According to ML-r²SCAN, BiAc3O6 (C2) has a bandgap (r2SCAN, SOC not included) of 3.06 eV.

At the ML-r²SCAN level, K2SrPaS4 (P2/m) shows a bandgap (r2SCAN, SOC not included) of 0.76 eV.

At the ML-r²SCAN level, C10O8N4 (P-1) shows a bandgap (r2SCAN, SOC not included) of 1.89 eV.

According to ML-r²SCAN, Mg8TiSiO12 (R-3c) has a bandgap (r2SCAN, SOC not included) of 3.75 eV.